ML estimates for known or invented materials:

Mn17Ge7O24 (Pmm2) by ML-r²SCAN shifted to the HSE06 gap -> optical anisotropy Δn (589 nm) 0.34